| formula | symmetry | functional | optical absorption per unit volume of a small spherical particle in water between 400 and 700 nm [μm²/μm³] |
|---|---|---|---|
| orthorhombic ScLa3Ni2 | Pmc2_1 | ML-r2SCAN meta-GGA | 15 |
| monoclinic VRu2Pd8 | C2/m | ML-r2SCAN meta-GGA | 10 |
| orthorhombic YMg3Au2 | Cmmm | ML-r2SCAN meta-GGA | 23 |
| cubic Pt6Al2B | Fm-3m | ML-r2SCAN meta-GGA | 12 |
| tetragonal AlPd3Pb2S4 | I4/mcm | ML-r2SCAN meta-GGA | 13 |
| orthorhombic Ba2GaSi | Amm2 | ML-r2SCAN meta-GGA | 14 |
| orthorhombic SiIrCo | Imma | ML-r2SCAN meta-GGA | 14 |
| rhombohedral W6Mg | R-3 | ML-r2SCAN meta-GGA | 11 |
| trigonal BaV2SbO8 | P-3 | ML-r2SCAN+U | 2.3 |
| orthorhombic Sc8Ru2Mg | Imm2 | ML-r2SCAN meta-GGA | 15 |
| monoclinic TaAl3Re4SiAs3 | Pm | ML-r2SCAN meta-GGA | 6.6 |
| orthorhombic Ca2PdPtSn4 | Amm2 | ML-r2SCAN meta-GGA | 15 |
| orthorhombic ordered Sr3In1.5Ga1.5CuIr | Immm | ML-r2SCAN meta-GGA | 23 |
| Zn2Au2Sr | Cm | ML-r2SCAN meta-GGA | 23 |
| triclinic Ac2YMg9Al4Zn2 | P-1 | ML-r2SCAN meta-GGA | 13 |
| orthorhombic Ag3OF2 | Immm | ML-r2SCAN meta-GGA | 17 |
| PdAu6Zn5 | Cmmm | ML-r2SCAN meta-GGA | 22 |
| tetragonal LaMgZn | P4/nmm | ML-r2SCAN meta-GGA | 19 |
| tetragonal LaLuSi | I4/mmm | ML-r2SCAN meta-GGA | 17 |
| tetragonal Sr2Ni4Si3Bi | P-4m2 | ML-r2SCAN meta-GGA | 25 |
| monoclinic Mg2Pt2Ru | C2/c | ML-r2SCAN meta-GGA | 14 |
| cubic Rh15Al | Pm-3m | ML-r2SCAN meta-GGA | 8.0 |
| ScAlSi | Pnma | ML-r2SCAN meta-GGA | 13 |
| monoclinic Mg3NiAl3Ge2 | C2/c | ML-r2SCAN meta-GGA | 8.4 |